| Formula | Method | Remark | Electron barrier [eV] |
|---|---|---|---|
| monolayer SnO on W(110) | ML-r2SCAN+rVV10 with HSE06 band edges | this method failed a lab check | 1.75 |